Surrogate-model predictions

Substitutional boron on the carbon sublattice paired with interstitial fluorine in diamond was studied in estimated HSE06 (remark: shallow levels aren't counted), where its E_C − ε(-1/-2) equals 3.62 eV.

A complex of Na on the Al sublattice and Sc substituting for Al at nearest-neighbour separation in wurtzite AlN was studied in ML-estimated HSE06, where its defect-pair binding energy for Na_Al(+1) + Sc_Al(0) → Na_Al–Sc_Al(+1) equals 0.05 eV.

Within ML-predicted HSE06, an As atom occupying a Zr site next to a F interstitial in monoclinic ZrO2 is found to have a binding energy, neutral complex from neutral partners of 2.68 eV.

Within ML-estimated HSE06, a complex of W at a Hf site and a vacancy on the O site in polar orthorhombic HfO2 is found to have a binding energy (positive if they attract) (W_Hf(-3) + v_O(0) → W_Hf–v_O(-3)) of 1.66 eV.